Predictions of a model fitted to DFT for real and hypothetical materials (not first-principles results)

Formula & Symmetry & Theory & Estimated bandgap [eV] \\
\hline
nickel mercury iridium fluoride Ni$_{3}$HgIrF$_{12}$ & P-31c, trigonal & ML-DFT-HSE06 & 1.96 \\